Calculated results with some random noise added

[approximate hybrid DFT (HSE06)] alpha-Al2O3 in R-3c, no. 167, substitutional germanium on the aluminum site next to an oxygen interstitial: pair binding energy for Ge_Al^{+} + O_i^{0} -> (Ge_Al-O_i)^{+} (energy cost of separating the pair) = -0.51 eV
[approximate hybrid DFT (HSE06)] monoclinic HfO2 in P2_1/c, no. 14, substitutional calcium on the hafnium site next to substitutional fluorine on the oxygen site: pair binding energy for Fermi energy at mid-gap (energy cost of separating the pair) = 0.88 eV
[approximate hybrid DFT (HSE06)] diamond cubic Si, arsenic–vacancy pair (E center) (remark: the host may rearrange around v_Si(-2)): pair binding energy for As_Si^{+} + Vac_Si^{2-} -> (As_Si-Vac_Si)^{-} (energy cost of separating the pair) = 1.38 eV
[approximate hybrid DFT (HSE06)] α-GaN, substitutional carbon on the nitrogen site next to a nitrogen vacancy defect: pair binding energy for C_N^{-} + Vac_N^{+} -> (C_N-Vac_N)^{0} (energy cost of separating the pair) = 0.68 eV